All results below come from a machine-learned surrogate that estimates what the named method would give; none is a calculation or measurement. Some random noise has been added.

According to ML-predicted r²SCAN, the segregation energy for one Mn atom in an interstitial position at the plane of contact between Ti and Si(110) (remark: an idealized interface) equals -3.22 eV.
For interstitial S adjacent to interstitial S in diamond-cubic germanium, the ML-predicted HSE E$_{bind}$ (neutral defects, > 0 is attractive) is 0.5 eV.
The ML-predicted HSE value of the pair binding energy (neutral pair from neutral constituents, > 0 is attractive) for a F substitutional on Ge complexed with a Zr substitutional on Si in zinc-blende Si0.5Ge0.5 (F-43m, cubic, an ordered alloy) is 2.9 eV.
Evaluating the relaxed work of separation (impurity left on the energetically preferred surface) for the TiN(001)/Ti-ended 312 MAX-type Ti₃AlC₂(0001) junction incorporating C at an areal density of 13.3 nm^-2 (remark: this method has passed no lab check, and failed one on pairs that react) with ML-predicted r²SCAN+rVV10 gives 1.4 J m⁻².
With ML-predicted HSE, the binding energy for neutral defects (positive = bound) for the complex formed by a Co dopant on a Zr site and interstitial H (Co_Zr–H_i) in baddeleyite (O2Zr) is about 4.8 eV.
Density functional theory with ML-predicted r²SCAN puts the interfacial segregation energy for an interface between YGe and Si(110) containing Te substituting for Si (remark: an idealized interface) at -2.2 eV.
The ML-predicted r²SCAN prediction for the dopant segregation energy (best interface site relative to the semiconductor interior, negative if the interface is preferred) of the Al interstitial at the plane of contact between V₃Pt and Si(111) (remark: an idealized interface) is -1.7 eV.
The entry for a film of Ag(111) on TaN-ended ε-Fe2N-type Ta₂N(112̄1) with 8.8e14 Mg atoms per square centimetre at the interface (remark: this method has passed no lab check, and failed one on pairs that react) records the ML-predicted r²SCAN+rVV10 work of separation (relaxed, with the impurity staying on whichever surface gives the lower energy) as about 2.1 J m⁻².
Density functional theory with ML-predicted HSE puts the association energy (neutral pair from neutral constituents, > 0 is attractive) for the Y$_{\mathrm{C}}$-H$_{\mathrm{i}}$ complex in cubic diamond (carbon) at 4.1 eV.
Within ML-predicted r²SCAN, the segregation energy per dopant atom for the B_i defect at the interface between W and Si(110) (remark: an idealized interface) comes to -3.7 eV.
System: one Pt atom in an interstitial position located at the Ge(001)/Ta boundary (remark: an idealized interface); functional: ML-predicted r²SCAN; segregation energy (final minus initial energy as the dopant leaves the semiconductor interior for the best interface site): -2.1 eV.
Result for the Li(110)/TaN-ended ε-Fe2N-type Ta₂N(1̄21̄1) stack with 5.9 N atoms per square nanometre between the layers (remark: not checked against measurements), ML-predicted r²SCAN level, relaxed adhesion energy (work per area to split the interface, minimized over which surface keeps the impurity): about 2.0 J m⁻².
The value we adopt for the ML-predicted r²SCAN+rVV10 relaxed separation work of Sn(100)/rock salt-type NbC(001) with 4.5 atoms of F per square nanometre between film and substrate (remark: this method has passed no lab check, and failed one on pairs that react) is 0.7 J m⁻².
The ML-predicted r²SCAN value of the interfacial work of separation for RuAl(110) on rhombohedral MoB2-type MoB₂(101̄4) with 6.4e14 Cl atoms per square centimetre trapped beneath the film (remark: not checked against measurements) is 0.40 J m⁻².
